Machine-learning estimates for real and hypothetical materials (not first-principles results)

crystal	theory	remark	unrelaxed W_sep [J/m²]
GaV/a-SiO2 gate stack	ML-r²SCAN	a learned potential made the glass	0.19